formula, symmetry, system, functional, result
K6Rb2HfSnO8, "P21/m, monoclinic", -, ML-r²SCAN, mean lattice thermal conductivity with one isotope of each element at 300 K by the Boltzmann equation in r2SCAN 0.94 W/(m K)
HfSnSeS3, "Pmn21, orthorhombic", temperature: 300 K, ML-r2SCAN+rVV10, isotopically pure lattice thermal conductivity 3.8 W/(m K)
Zn2Al2O5, "P63/mmc, hexagonal", -, ML-r²SCAN, mean lattice thermal conductivity with one isotope of each element at 300 K by the Boltzmann equation in r2SCAN 20.5 W/(m K)
Gd2Mg2Al4S11, P-42m, -, ML-r2SCAN+rVV10, mean lattice thermal conductivity with one isotope of each element at 300 K by the Boltzmann equation in r2SCAN 3.5 W/(m K)
Li2SiSe2S, C2/c, at 300 K, ML-r²SCAN, isotopically pure lattice thermal conductivity 2.50 W/(m K)
MgGe4O9, "P321, trigonal", temperature: 300 K, ML-r²SCAN, isotopically pure lattice thermal conductivity 5.6 W/(m K)
Sr5Cr2Si4S8O8, "P1, triclinic", temperature: 300 K, ML-r2SCAN+U, isotopically pure lattice thermal conductivity 1.22 W/(m K)
Na4IrRh3S8, "Fdd2, orthorhombic", temperature: 300 K, ML-r2SCAN+rVV10, isotopically pure lattice thermal conductivity 4.1 W/(m K)
BaMgGeSbSc, "R3m, rhombohedral", -, ML-r²SCAN, mean lattice thermal conductivity with one isotope of each element at 300 K by the Boltzmann equation in r2SCAN 3.6 W/(m K)
V2MgGeTe4, "I-42m, tetragonal", -, ML-r2SCAN+rVV10, mean lattice thermal conductivity with one isotope of each element at 300 K by the Boltzmann equation in r2SCAN 5.8 W/(m K)
Y3NaSnSe7, "P63, hexagonal", -, ML-r2SCAN+rVV10, mean lattice thermal conductivity with one isotope of each element at 300 K by the Boltzmann equation in r2SCAN 0.84 W/(m K)
Ag2ZnZr2F14, "C2/m, monoclinic", temperature: 300 K, ML-r²SCAN, isotopically pure lattice thermal conductivity 1.50 W/(m K)